Estimates, from a fitted model

ML-estimated mean atomic volume [Å³]:
NaC6O4 (P2/c): 12.67
NaLiSi4O9: 11.93
FeRhP2H5BrO9: 11.39
HfP3Br13N2: 31.4
Mn2ScAlC2: 11.76
BaCl4: 28.9
Y3Tl: 28.8
Li0.03Cs1.97C2O4: 18.77